Estimates, from a fitted model

# ML-estimated enthalpy of formation [eV/at.]; ML-estimated bulk modulus B [GPa]
Cs1 Rb1 Se1: -1.32 15.1
LuBiS3: -1.24 48.9
F12 P3 Rb3 V1: -2.88 17.3
As1 Cr3: -0.25 126
tetragonal Ge31 Nb17 (space group P-4n2, no. 118): -0.39 158
Cd2Rh: -0.20 92
Ca5 O13 Sn4: -2.67 158
hexagonal LaAl0.13Ni4.87 (space group P6/mmm, no. 191): -0.27 137